formula	symmetry	method	E_f [eV atom⁻¹]
Al2Sn2O7	C2/c	ML-hybrid DFT (HSE06)	-2.23